# Learned estimates of DFT results

compound & symmetry & system & functional & remark & result \\
\hline
AuSiAs & R3m, no. 160 & - & ML-r2SCAN+SOC & - & spin-orbit-induced spin splitting in the conduction band 23 meV \\
Ca$_2$MnWS$_6$ & R3, no. 146 & - & ML-r2SCAN+U shifted to the HSE06 gap & - & coefficient of direct absorption for 589 nm light 21 per μm \\
Mg$_2$GeSe$_4$ & Pnma, no. 62 & hydrogen in an interstitial position (H$_{i}$), at the allowed chemical potentials that minimize its formation energy & ML-r2SCAN with HSE06 band edges & further charges may be stable & E$_f$(q = -1, E$_F$ = E$_{VBM}$) 3.6 eV \\
HoAsO4 & I41/amd & Ca on Ho's site, in the growth that favours it most & ML-r2SCAN with HSE06 band edges & further charges may be stable & E$_f$(q = 0, E$_F$ = E$_{VBM}$) 1.9 eV \\
In3Co4Sb2 & C2/m & - & ML-r2SCAN+rVV10 & - & predicted E$_g$^SOC 0.0 eV \\
ScNiAsO & P4/mmm, no. 123 & - & ML-r2SCAN & - & ratio of absorption cross-section to particle volume for a small sphere suspended in water at wavelengths of 700 to 1350 nm 9 μm²/μm³ \\
SrHgPbO$_4$ & Ama2, no. 40 & evaluated at temperature T = 300 K & ML-r2SCAN+rVV10 & - & τ$_{median}$ of heat-conducting phonons 10 ps \\
MgMoO$_4$ & C2/m, no. 12 & - & ML-r2SCAN shifted to the HSE06 gap & - & predicted onset–gap separation (E$_{onset}$ − E$_{gap}$) 0.12 eV \\
Ba2Pt12As7 & P-6 & - & ML-r2SCAN & - & minimum plasma frequency 1.9 eV \\
La3BiO6 & R-3 & interstitial P & ML-r2SCAN, against HSE06's band edges & - & min(E$_T$ − E$_V$, E$_C$ − E$_T$) for the deepest defect level 1.7 eV \\
PbNb$_4$S$_{11}$ & R32, no. 155 & - & ML-r2SCAN & - & average sound velocity 2.2 km s⁻¹ \\
Sr5Y35NiMo32Pt7 & P4/mmm & - & ML-r2SCAN & - & 633 nm reflectance 54 % \\
ZrNbTlRu$_2$Cl$_4$O$_8$ & Pbca, no. 61 & (021) surface plane, from the bulk band edges & ML-r2SCAN+rVV10 & - & CBM depth below vacuum 5.8 eV \\
Sc$_4$FeSi$_9$P$_2$Ru$_{13}$ & C222, no. 21 & - & ML-r2SCAN & - & ρλ product along the best axis 24 ×10⁻¹⁶ Ω m² \\
Mn2Nb2Si3Au & Imm2 & - & ML-r2SCAN & - & ε$_2$ at 633 nm 23 \\
Ag$_2$GeAs$_2$O$_6$ & C2/m, no. 12 & - & ML-r2SCAN+SOC & - & r²SCAN energy gap with spin-orbit interaction 2.0 eV \\
PdPtZnMg & Pmmm, no. 47 & - & ML-r2SCAN & - & bulk modulus divided by modulus of rigidity 2.4 \\
Y$_7$In$_6$PdRu$_2$Pt$_4$ & Cmce, no. 64 & - & ML-r2SCAN & - & mass density 9 g/cm^3 \\
C$_3$H$_5$F$_5$N$_2$O$_2$Mn$_2$ & P2$_1$, no. 4 & - & ML-r2SCAN+rVV10 & - & ΔE to next VB (same spin) 0.00 eV \\
W$_2$V & I4/mcm, no. 140 & - & ML-PBEsol & - & total density of states (TDOS) at E$_F$ 0.6 per eV per atom \\
junction between Hg$_{0.3125}$Zn$_{0.6875}$S$_{0.3125}$Se$_{0.6875}$ and Ge$_{1-x}$Sn$_x$ (x = 0.0625), pseudomorphic on Si(001) & - & - & ML-HSE06+SOC & - & predicted E$_g$(Ge$_{0.9375}$Sn$_{0.0625}$) 0.36 eV \\
SrAu$_2$Al & Pnma, no. 62 & - & ML-r2SCAN & - & interband ε$_2$ at 0.75 eV 51 \\
CaNiZnIn & C2/m, no. 12 & - & ML-r2SCAN & - & percentage of solar radiation absorbed by an opaque slab 36 % \\
MgZrRh$_4$ & F-43m, no. 216 & - & ML-r2SCAN & - & percentage of solar radiation absorbed by an opaque slab 31 % \\
fcc Au (100) contact on rhombohedral InF$_3$ (0001) & - & - & ML-r2SCAN+rVV10 with HSE06 band edges & this method failed a lab check & Φ$_{Bp}$ 4.6 eV \\
Sr$_4$Y$_4$NiIr & P-42m, no. 111 & - & ML-r2SCAN & - & interband ε$_2$ at 1.25 eV 22 \\
Ba$_2$ZnHf$_2$O$_7$ & P2$_1$, no. 4 & - & ML-r2SCAN & - & bandgap pressure coefficient α$_P$ 25 meV/GPa \\
Y$_3$N$_2$Te & P-3m1, no. 164 & - & ML-r2SCAN+rVV10 & - & elastic modulus 194 GPa \\
SrOs$_4$Zn & F-43m, no. 216 & - & ML-r2SCAN & - & ratio of absorption cross-section to particle volume for a small sphere suspended in water at wavelengths of 700 to 1350 nm 3.0 μm²/μm³ \\
SmNbGa$_7$Ru$_3$ & I4/mmm, no. 139 & - & ML-r2SCAN & - & volume per atom 16 Å³ per atom \\
Zn4P6N12S & I-43m & Ni on Zn's site & ML-HSE06 & further charges may be stable & (+/0) CTL below the CBM 4.8 eV \\
Sr$_2$Pd$_6$Sn & C2/m, no. 12 & - & ML-r2SCAN & - & cohesive energy E$_c$ 4.1 eV atom⁻¹ \\